# Surrogate-model predictions for possibly hypothetical materials

ML-r2SCAN meta-GGA run on ordered Bi11B2Te4Se5.5S1.5W6 in P-1, triclinic finished: ε(0) = 23
ML-r2SCAN meta-GGA run on K4UO5 in I4/m, tetragonal (remark: without LO-TO splitting) finished: maximum zone-center phonon frequency (no LO-TO splitting) = 633 cm^-1
ML-r2SCAN meta-GGA run on Zn4Ge5As6Po in F-43m, cubic, (100) facet finished: γ_surf = 0.7 J m⁻²
ML-r2SCAN+rVV10 run on CuAsP2Se6 bilayer (space group No. 148) (remark: this method failed a lab check) finished: separation energy per unit area = 0.28 J m⁻²
ML-DD-RSH-CAM run on OsTe2 in Pnnm, Sb on Te's site (remark: further charges may be stable) finished: acceptor ionization energy (0/-) = 0.0 eV
ML-r2SCAN+U run on KBeF3 (potassium trifluoroberyllate) in P-6, hexagonal finished: electron effective mass = 0.6 m_0
ML-PBEsol+U run on Ba24BeHf5O36 in P-1, triclinic (remark: without LO-TO splitting) finished: maximum zone-center phonon frequency (no LO-TO splitting) = 724 cm^-1
ML-r2SCAN meta-GGA run on amorphous Zr57Ge34P9 oxide (remark: a learned potential made the glass) finished: low-frequency dielectric constant = 14
ML-r2SCAN+rVV10 with HSE06 band edges run on bcc tungsten (100) contact to rhombohedral boron (11-20), coincidence cell 3 (remark: this method failed a lab check) finished: n-type barrier height = 1.6 eV
ML-r2SCAN meta-GGA run on LaNiBi in F-43m, cubic, temperature: 300 finished: directionally averaged lattice thermal conductivity κl at 300 K for a monoisotopic composition (Peierls–Boltzmann equation, r2SCAN) = 3.0 W/m-K
ML-r2SCAN+rVV10 run on 74.2TiO2–11.9Al2O3–10.7P2O5–3.1B2O3 glass (mol%) (remark: a learned potential made the glass) finished: E = 98 GPa
ML-r2SCAN meta-GGA run on La2CuZnSb2O2 in P-4m2, tetragonal finished: intraband plasma frequency = 2.9 eV